Estimated by a model fitted to DFT

ML-predicted r2SCAN+rVV10 predicts that monoclinic LaNbO4(22-1) on top of cubic Li2Te(111) has a work of separation (WoS) of 0.82 J/m^2.